Estimates from a network trained on simulations for possibly hypothetical materials.

ML-DFT-r2SCAN run on amorphous Al2O3 covered by Au3Sc (remark: a learned potential made the glass) finished: work per unit area to separate the interface without relaxation = 1.7 J m⁻²